formula	symmetry	theory	heat of formation [eV atom⁻¹]
Ba3Be21As16P32	R-3m	ML-r2SCAN+rVV10	-0.4
TiGeZn2	Fm-3m	ML-PBEsol	-0.2
Na5TaWSe8	P-4	ML-r2SCAN	-1.0
Ag5BiS6	C2/m	ML-PBEsol	-0.1
Rb3Sr2Ca3Pa5O19	I4mm	ML-r2SCAN	-3.4
Lu3Mg2ScO8	P21/c	ML-r2SCAN	-3.5
Fe4I3BrCl4	P-1	ML-r2SCAN+rVV10	-0.8
Ta3Ti9Nb2V12Fe6	R3m	ML-r2SCAN	0.0
K2SrCl6	C2/m	ML-r2SCAN+rVV10	-2.0
AgV3Te6	P63/mcm	ML-r2SCAN	-0.4
CaLaMgNbO6	P21	ML-r2SCAN+U	-3.4
CaCoB4	Cmmm	ML-r2SCAN	-0.4
Ni3CuAl4	Pnnm	ML-r2SCAN	-0.5
Mg3Cd5SbN	P3m1	ML-r2SCAN	-0.3
Sr16CrGe16Sn15	R3	ML-r2SCAN	-0.5
SrP6N12H4	C222	ML-r2SCAN	-0.7